Estimates for ideal, clean interfaces

We ran ML-predicted r2SCAN+rVV10 on Fm-3m LaTe(100) on P63/mmc Co(0001) and found that its work of interfacial separation is 1.99 J m-2.